About these data: all values are estimated by a machine-learned model of the named method and are neither calculated nor measured. Some random noise has been added.

The segregation energy per atom (most stable interface position minus a position inside the semiconductor) obtained with ML-predicted r2SCAN for the W (bcc)/Ge(110) interface with B at a site normally held by Ge (remark: an idealized interface) is about -0.7 eV.
Note that the ML-predicted r2SCAN relaxed work of separation for a film of Mg(0001) on B-ended VB2(0001) (aluminium diboride structure) with 5.0 atoms of Cl per square nanometre at the interface (remark: not checked against measurements) is 1.9 J/m².
For reference, the ML-predicted r2SCAN relaxed film-substrate work of separation for the Zn(0001)/W-ended WC(0001) (tungsten carbide structure) stack with B at an areal density of 11.7 nm^-2 between the layers (remark: not checked against measurements) is 1.01 J/m².
The short answer is that the ML-predicted HSE06 pair stabilization energy (energy saved by combining two neutral defects into a neutral complex) for substitutional Ag on the Si site as a nearest neighbour of Bi substituting for Si in Si is 1.48 eV.
The predicted dopant segregation energy (positive if the dopant prefers the semiconductor interior to every interface site) for the Se_Ge substitutional defect at the plane of contact between Ti2AlC and Ge(001) (remark: an idealized interface), using ML-predicted r2SCAN, is -2.4 eV.
For a system consisting of interstitial Sc paired with Sb on the Ge sublattice at nearest-neighbour distance in SiGe (F-43m), the ML-predicted HSE06 defect-pair binding energy (all species neutral, positive for attraction) is 0.6 eV.
Q: What is the ML-predicted HSE06 pairing energy (isolated neutral defects minus neutral pair, positive if bound) for a single Au atom replacing Ge paired with substitutional Br at nearest-neighbour distance in germanium? A: 1.51 eV.
Here the neutral-pair binding energy (positive when the pair is more stable than its separate neutral parts) for the 1NN complex of the Ga_Ti substitutional defect with a single Ba atom replacing Ti in TiO2 (P42/mnm) is given by ML-predicted HSE06 as about -0.2 eV.
Method: ML-predicted HSE06; property: pair stabilization energy (energy saved by combining two neutral defects into a neutral complex); structure: the nearest-neighbour configuration of an extra Mo atom between lattice sites and the O interstitial in fluorite CeO2; value: 2.00 eV.
[ML-predicted r2SCAN] The interfacial dopant segregation energy for the Nb interstitial at the buried interface of Y3Si5-covered Ge(111) (remark: an idealized interface) is -2.51 eV.
The ML-predicted r2SCAN value of the segregation energy per dopant atom for the Ga-on-Si substitution sitting between the Sn film and the Si(110) surface (remark: an idealized interface) is -1.1 eV.
In ML-predicted r2SCAN, the interfacial segregation energy (energy at the preferred interface site, taking the semiconductor interior as zero) associated with Pt on Ge(001) with a substitutional C atom at the interface (remark: an idealized interface) is about -0.9 eV.
For the binding energy (cost of moving the two defects far apart, all species neutral) of the nearest-neighbour pair of substitutional B and Br occupying one Ge site in Ge (Fd-3m), ML-predicted HSE06 yields 0.9 eV.
The ML-predicted HSE06 functional places the interstitial binding energy (relative to the existing neutral cluster and a distant neutral interstitial, positive if bound) for an interstitial Al atom added to the vacancy-dopant cluster As2V in Ge at 4.2 eV.
Evaluating the binding energy of the added interstitial for the defect in Si made by adding Na at an interstitial site to a dopant-vacancy complex of composition S4V (remark: all defects neutral) with ML-predicted HSE06 gives 2.7 eV.
For reference, the ML-predicted HSE06 interstitial trapping energy (energy before capture minus energy after, neutral charge states throughout) for a cluster of two Sb substituted next to a vacancy in silicon after capturing a single N interstitial is about 2.5 eV.
ML-predicted HSE06 predicts the complex binding energy (sum of the two neutral formation energies minus that of the neutral pair) for In occupying one Ge site paired with interstitial F at nearest-neighbour distance in Ge (Fd-3m) to be 0.77 eV.
In the ML-predicted r2SCAN description of an extra O atom between lattice sites in the interfacial region of amorphous ZrO1.71N0.19/SiGe3(001) (remark: an idealized interface; a learned potential made the glass), the interfacial segregation energy (energy at the preferred interface site, taking the semiconductor interior as zero) is -1.3 eV.
